Surrogate-model predictions

Crystal	Functional	Interface separation energy [J/m2]
monoclinic SrBi2O4(100) on cubic Cs2TeCl6(110)	surrogate r2SCAN+rVV10	0.18
tetragonal TiAl(001) on orthorhombic Ti3B4(001)	surrogate r2SCAN+rVV10	3.51